Estimates for ideal, clean interfaces

Mg4Nb2O9(0001)/ZnTiO3(0001) interface; estimated r2SCAN+rVV10; work of separation: 2.59 J/m²
Cr3C(010)/HoHg(111) interface; estimated r2SCAN+rVV10; work of separation: 3.68 J/m²
Pt3Si(10-1)/K2Te(110) interface; estimated r2SCAN+rVV10 (remark: this method failed a lab check: work of separation); work of separation: 1.03 J/m²
hexagonal CdS(10-10)/NaHoS2(10-14) interface; estimated r2SCAN+rVV10; work of separation: 0.54 J/m²